# Machine-learning estimates (not simulated directly)

Ba₂SrCe₆Hf₃O₁₂ (space group P4̄m2), neutral missing O atom (VO), O-rich / ML-r²SCAN / E_f 6.6 eV
CaSrO₂ (space group R3̄m), neutral missing Ca atom (VCa), Ca-rich / ML-r²SCAN / E_f 8.9 eV